# ML estimates

Si10H10ClFN2OS (P-1)
functional: ML-HSE06
estimated VBM–CBM gap: 3.46 eV

Cu3HgS8 (R-3)
functional: ML-HSE06
estimated VBM–CBM gap: 0.00 eV

ordered Si0.125Ge0.875In2Te4 (I-4)
functional: ML-HSEsol
estimated VBM–CBM gap: 0.88 eV

Mg(VO)2(MnO4)2 (C2/m)
functional: ML-HSE06
estimated VBM–CBM gap: 3.08 eV